Surrogate-model predictions

4H-SiC in P63mc, F_C-F_C pair by estimated HSE06 -> binding energy for F_C(+1) + F_C(+1) → F_C–F_C(+2) 0.93 eV